Surrogate-model predictions for possibly hypothetical materials (not simulated directly)

| Crystal | Theory | Remark | Dens. [g/cm^3] |
|---|---|---|---|
| a-HfZrTiB (atomic ratio Hf:Zr:Ti:B = 41:18:17:24) | ML-DFT-r2SCAN | a learned potential made the glass | 9.61 |